{"compound": "Mg2PtTe4O10Cl2", "space_group": "P-1", "method": "ML-r²SCAN", "density [g/cm³]": 5.32}
{"compound": "Li2Tl2Te6Pd11", "space_group": "P2/m", "method": "ML-r2SCAN+rVV10", "states at Fermi level with spin-orbit coupling [per eV per atom]": 0.378}
{"compound": "N9H8O4S", "space_group": "P-1", "method": "ML-r2SCAN+rVV10", "elastic constant (C44) [GPa]": 11.8}
{"compound": "RbZrAgGeTe2O12", "space_group": "P21/m", "method": "ML-r²SCAN", "Poisson ratio": 0.265}